Learned estimates of DFT results for known or invented materials (not simulated directly):

| Crystal | Symmetry | Method | Remark | Highest zone-center phonon [cm-1] |
|---|---|---|---|---|
| GeMg2Se4 | I-4 | ML-r2SCAN | without LO-TO splitting | 307 |
| Tl2Mn2O7 | Fd-3m | ML-r2SCAN+U | without LO-TO splitting | 696 |
| AgLaO5Sb2 | P422 | ML-r2SCAN+rVV10 | without LO-TO splitting | 691 |
| SiTe2 | P2_1/c | ML-r2SCAN+rVV10 | without LO-TO splitting | 409 |
| Cs2F6Mo | Fm-3m | ML-r2SCAN | without LO-TO splitting | 578 |
| NaCuCl3 | P21/c | ML-r2SCAN | without LO-TO splitting | 321 |
| NiO9P2VZn | Pnma | ML-r2SCAN+U | without LO-TO splitting | 1208 |
| P4ON6 | Pnnm | ML-r2SCAN | without LO-TO splitting | 1461 |
| C4H2O3 | P212121 | ML-r2SCAN+rVV10 | without LO-TO splitting | 3322 |
| CaCdIrO6 | P-31c | ML-r2SCAN | without LO-TO splitting | 718 |
| CsRbSiTe3 | P2_1/c | ML-r2SCAN+rVV10 | without LO-TO splitting | 395 |
| BiFeO9Se3 | P2_12_12_1 | ML-r2SCAN+U | without LO-TO splitting | 870 |
| AlMgN3Sr2 | P2_12_12_1 | ML-B3LYP | without LO-TO splitting | 718 |
| Sr4CrNb3O12 | Im-3m | ML-r2SCAN+U | without LO-TO splitting | 787 |
| BiMg2O6V | Pnma | ML-r2SCAN | without LO-TO splitting | 957 |
| K2SbF5 | P21/c | ML-r2SCAN | without LO-TO splitting | 526 |
| Ca3Ge2In3O14Sb | P321 | ML-r2SCAN | without LO-TO splitting | 806 |
| BBe3CuS5 | C222_1 | ML-r2SCAN+rVV10 | without LO-TO splitting | 723 |
| KNbO3 | Pna2_1 | ML-r2SCAN | without LO-TO splitting | 901 |
| HInO2 | Pmn2_1 | ML-r2SCAN | without LO-TO splitting | 2724 |
| AlCu2GaO4 | P-3m1 | ML-r2SCAN+U | without LO-TO splitting | 811 |
| Cs5F50Ga6In9 | C2/c | ML-r2SCAN0 | without LO-TO splitting | 661 |
| AgHg2S4Y | P2/m | ML-r2SCAN | without LO-TO splitting | 341 |
| CuMnF6 | R-3 | ML-r2SCAN+U | without LO-TO splitting | 608 |